Estimates for ideal, clean interfaces

ML-estimated r2SCAN+rVV10 predicts that cubic TaN (100) deposited on Cu3Ge (100) has a W_sep of 2.13 J/m2.